Estimated by a model fitted to DFT

## 2H-MoS2 in P63/mmc, substitutional Mg on the Mo site directly beside substitutional Nb on the Mo site
surrogate HSE06 results
complex binding energy for total charge -1: 0.22 eV

## germanium, Si_Ge-Cu_i complex
surrogate HSE06 results
binding energy of the pair in charge state +1: 0.04 eV

## α-quartz SiO2, sulfur in place of one oxygen atom next to tellurium on the oxygen site
ML-predicted HSE06 results
binding energy of the neutral pair: 0.39 eV

## monoclinic ZrO2, F_O-P_O pair
estimated HSE06 results
stabilization energy of the pair in F_O(+1) + P_O(-1) → F_O–P_O(0): 0.45 eV

## ZrSiO4 in I41/amd, Ca_Si-P_Zr pair
ML-predicted HSE06 results
charge-neutral pair binding energy: 4.95 eV

## B4 ZnO, Hf_Zn-In_Zn pair
ML-estimated HSE06 results
binding energy (positive if they attract) (Fermi level at the valence band's top): -0.87 eV

## Si2N2O in Cmc21, In_Si-Zn_Si complex
ML-HSE06 results
binding energy in the neutral charge state: 0.68 eV

## zinc-blende GaAs, complex of an extra, interstitial N atom and a Na_i interstitial
surrogate HSE06 results
binding energy at E_F = the conduction band's bottom: 0.82 eV

## fluorite CaF2, Al_Ca-Mg_Ca complex
ML-predicted HSE06 results
binding energy (positive if they attract) (Al_Ca(0) + Mg_Ca(0) → Al_Ca–Mg_Ca(0)): 0.32 eV

## α-Al2O3, iron substituting for aluminum paired with an iron atom occupying an aluminum site
ML-predicted HSE06 results
defect-pair binding energy for Fe_Al(0) + Fe_Al(+1) → Fe_Al–Fe_Al(+1): 0.25 eV

## β-Si3N4 in P63/m, nearest-neighbour pair of Sr occupying one Si site and Mn at an interstitial site
surrogate HSE06 results
binding energy, neutral complex from neutral partners: 4.48 eV

## 2H-AlN, Nb on Al's site next to a vacancy of Al
estimated HSE06 results
binding energy (positive if they attract) (between neutral defects): 5.39 eV

## cuprite Cu2O, P on Cu's site next to interstitial Li
ML-predicted HSE06 results
Fermi-level-dependent binding energy at the conduction band's bottom: 0.13 eV

## InGaZnO4 in P2/m, Si at a site normally held by Ga and Na substituting for Zn on neighbouring sites, an ordered alloy
estimated HSE06 results
binding energy (positive if they attract) (Na_Zn(0) + Si_Ga(+1) → Na_Zn–Si_Ga(+1)): 0.31 eV

## rhombohedral LaAlO3, Ca in place of one La atom next to Zn at an Al site
estimated HSE06 results
fixed-charge binding energy for Ca_La(+1) + Zn_Al(+1) → Ca_La–Zn_Al(+2): 0.31 eV

## wurtzite GaN, extra Fe atom between lattice sites as a nearest neighbour of C on the Ga sublattice
ML-predicted HSE06 results
complex binding energy for total charge +3: 0.9 eV

## zinc-blende ZnS, C on Zn's site next to P on S's site
ML-predicted HSE06 results
binding energy for E_F pinned at the conduction band's bottom: -0.05 eV

## tetragonal rutile SnO2, one C atom in place of a host O atom paired with Zr on the Sn sublattice at nearest-neighbour distance
surrogate HSE06 results
binding energy (positive if they attract) (Fermi level at the valence band's top): 0.41 eV

## monoclinic HfO2, nearest-neighbor pair of a sulfur atom occupying an oxygen site and rhenium at a hafnium site
ML-HSE06 results
binding energy associated with Re_Hf(+3) + S_O(0) → Re_Hf–S_O(+3): 0.61 eV

## CuAu-I ordered InGaAs2 in P-4m2, Al_Ga substitution paired with Ni in place of one In atom, an ordered alloy
ML-HSE06 results
Fermi-level-dependent binding energy at the valence band's top: 0.01 eV

## zinc-blende InP in F-43m, C at an In site next to F in place of one P atom
estimated HSE06 results
association energy for C_In(-1) + F_P(0) → C_In–F_P(-1): 1.86 eV

## 4H-SiC, complex of substitutional Te on the Si site and a vanadium interstitial
estimated HSE06 results
binding energy Eb (positive means attraction) for Te_Si⁰ + vanadium_i⁰ ⇌ (Te_Si-vanadium_i)⁰: 1.19 eV

## MgO in Fm-3m, 1NN complex of H at an interstitial site with Y occupying one Mg site
ML-estimated HSE06 results
charge-conserving binding energy for Y_Mg(+1) + H_i(+1) → Y_Mg–H_i(+2): -0.42 eV

## cubic Y2O3, nearest-neighbor pair of an extra, interstitial sodium atom and indium at an yttrium site
ML-predicted HSE06 results
binding energy of the complex formed via In_Y(0) + Na_i(+1) → In_Y–Na_i(+1): 0.26 eV

## hexagonal La2O3, Ga_La-Zr_La pair
ML-predicted HSE06 results
binding energy (attraction positive) for Ga_La(0) + Zr_La(+1) → Ga_La–Zr_La(+1): 0.35 eV

## beta-Ga2O3, complex of indium at a gallium site and zinc at a gallium site
surrogate HSE06 results
pair binding energy at total charge -1: 0.02 eV

## silicon, As on Si's site next to Sc on Si's site
surrogate HSE06 results
binding energy of the 0 complex: 0.96 eV

## wurtzite BeO in P63mc, C_O-C_O complex
ML-predicted HSE06 results
defect-pair binding energy for C_O(+2) + C_O(+2) → C_O–C_O(+4): 1.41 eV

## tetragonal SrTiO3, nearest-neighbour pair of a single Ag atom replacing Ti and the Y-on-Ti substitution
ML-predicted HSE06 results
stabilization energy of the pair in Ag_Ti(0) + Y_Ti(-1) → Ag_Ti–Y_Ti(-1): 0.04 eV

## HfSiO4 in I41/amd, La_Si-V_Hf pair
ML-HSE06 results
energy lowering upon pairing, La_Si(-1) + v_Hf(-3) → La_Si–v_Hf(-4): 1.01 eV

## Hf0.5Zr0.5O2 in hafnia's polar orthorhombic form, with Hf and Zr in alternate (001) planes, nearest-neighbour configuration of substitutional F on the O site and Br on the O sublattice
estimated HSE06 results
binding energy (positive if they attract) (Fermi level at the conduction band's bottom): 0.79 eV

## rutile TiO2, nearest-neighbor pair of a Sr_Ti substitution and a B_Ti substitution
ML-predicted HSE06 results
energy released by the reaction B_Ti(-1) + Sr_Ti(-2) → B_Ti–Sr_Ti(-3): 0.45 eV